Rough figures, taken from calculations and perturbed at random

Compound & Symmetry & Case & Theory & Remark & Pair binding energy (Fermi level at the host's own trapped hole's level, energy released on pairing) [eV] \\
\hline
polar orthorhombic HfO$_2$ & Pca2$_1$ & pair made of Ta on the Hf site and Y on the Hf site & approximate HSE & the host may rearrange around Y_Hf(+1) & 0.18 \\